Estimated by a model fitted to DFT

crystal & space group & system & theory & remark & result \\
\hline
4H-SiC & - & complex formed by a S dopant on a C site and an O dopant on a Si site & surrogate HSE06 hybrid DFT & shallow levels aren't counted & transition level above valence band (0/-1) 2.76 eV \\
beta-Ga2O3 & C2/m & In on Ga's site next to Zn on Ga's site & ML-HSE06 hybrid DFT & shallow levels aren't counted & transition level above valence band (+1/0) 0.65 eV \\
C & Fd-3m & interstitial Co next to interstitial Li & ML-HSE06 hybrid DFT & shallow levels aren't counted & transition level above valence band (+2/+1) 2.26 eV \\
alpha-quartz SiO$_2$ & P3$_2$21, trigonal & complex formed by an O vacancy defect and a Li dopant on a Si site & surrogate HSE06 hybrid DFT & shallow levels aren't counted & transition level above valence band (-2/-3) 6.07 eV \\
bixbyite In2O3 & Ia-3 & Sc on In's site next to interstitial N & ML-HSE06 hybrid DFT & shallow levels aren't counted & transition level above valence band (0/-1) 2.3 eV \\
monoclinic HfO$_2$ & P2$_1$/c, monoclinic & complex formed by interstitial Co and a N dopant on an O site & surrogate HSE06 hybrid DFT & shallow levels aren't counted & transition level above valence band (+5/+4) 0.8 eV \\
GaN & - & complex formed by a S dopant on a N site and a Cu dopant on a Ga site & ML-estimated HSE06 hybrid DFT & shallow levels aren't counted & transition level above valence band (+1/0) 0.15 eV \\
HfZrO$_4$ & Pc, monoclinic & complex formed by antisite O on the Hf sublattice and a Ba dopant on a Hf site, ordered alloy structure & ML-estimated HSE06 hybrid DFT & shallow levels aren't counted & transition level above valence band (-4/-6) 4.55 eV \\
hexagonal La$_2$O$_3$ & P$\bar{3}$m1, trigonal & complex formed by a N dopant on an O site and a Ga dopant on a La site & surrogate HSE06 hybrid DFT & shallow levels aren't counted & transition level above valence band (+5/+4) 1.32 eV \\
AlN & - & complex formed by interstitial Mn and a Cl dopant on a N site & ML-HSE06 hybrid DFT & shallow levels aren't counted & transition level above valence band (+3/+2) 1.94 eV \\
zinc-blende GaAs & F-43m & Br on As's site next to Cd on Ga's site & ML-predicted HSE06 hybrid DFT & shallow levels aren't counted & transition level above valence band (+1/-1) 1.32 eV \\
baddeleyite (ZrO$_2$) & - & complex formed by interstitial Cr and a P dopant on an O site & ML-HSE06 hybrid DFT & shallow levels aren't counted & transition level above valence band (+3/+2) 2.12 eV \\
Si & - & complex formed by interstitial Cr and Se on a lattice site & estimated HSE06 hybrid DFT & shallow levels aren't counted & transition level above valence band (+2/+1) 0.23 eV \\
cubic Y$_2$O$_3$ & - & complex formed by a Hf dopant on an Y site and a B dopant on an Y site & surrogate HSE06 hybrid DFT & shallow levels aren't counted & transition level above valence band (-1/-2) 5.45 eV \\